Machine-learning estimates for real and hypothetical materials.

Q: What does ML-DFT-r2SCAN give for ZrCoAgPd2Pt5 (P2)?
A: The unscreened plasma frequency is 3.84 eV.

Task: estimate the ML-DD-RSH-CAM result for a Ba antisite on the Hg site in BaHgTe2 (P4/n) (remark: further charges may be stable).
Answer: transition level ε(+/0) measured from the VBM 0.26 eV

Q: What does ML-r2SCAN+U give for CaAgCuFeO6 (Pc)?
A: The predicted band gap is 0.19 eV.

Q: What does ML-r2SCAN with HSE06 band edges give for interstitial Sb in MgSn2O5 (Cmcm) (remark: further charges may be stable)?
A: The transition level ε(+/0) measured from the VBM is 3.61 eV.

Task: estimate the ML-DFT-r2SCAN result for Au3Ta on amorphous HfO2 (remark: a learned potential made the glass; this method failed a lab check).
Answer: effective work function 4.39 eV

Task: estimate the ML-DFT-HSE06 result for the (11-21) surface of LaHS (P-6m2) (from the bulk band edges).
Answer: ionization energy 5.06 eV

Task: estimate the ML-r2SCAN+rVV10 result for the interface between CuPd (110) and LiF (001) (rock salt type) (remark: this method failed a lab check).
Answer: separation work 0.46 J/m²

Q: What does ML-DFT-r2SCAN give for the (101) surface of ZrNi6Al6 (Immm)?
A: The surface formation energy is 2.10 J/m².

Q: What does ML-DFT-r2SCAN give for the (01-18) surface of Ta2CuC (R-3m)?
A: The r²SCAN adsorption energy of H is -1.02 eV.

Q: What does ML-DFT-r2SCAN give for NaTl(GaH4)2 (R-3m)?
A: The CBM effective mass is 0.61 m₀.

Task: estimate the ML-r2SCAN+rVV10 result for Ta2Se5 (P21/m).
Answer: heat of formation -0.82 eV atom⁻¹

Q: What does ML-HSE06 + spin-orbit coupling give for the interface of InAlAs (18.75% In) with AlAsP (37.5% P), (001) orientation, at the in-plane lattice constant of GaAs (remark: this method failed a lab check)?
A: The electron barrier from the first layer into the second layer is -0.23 eV.